Estimates, from a fitted model

# ML-estimated c lattice parameter [Å]
rhombohedral Ba4PdO6 (R-3c, no. 167) = 12.6
tetragonal CrH12ZnN4O4 (I4_1/amd, no. 141) = 10.6
trigonal Ba2Sr0.85Pb0.15MnNb2O9 (P-3m1, no. 164) = 7.8
trigonal Ba3MgP2O9 (P-3m1, no. 164) = 8.8
SrCr2ZnO5 (I4/mcm) = 9.7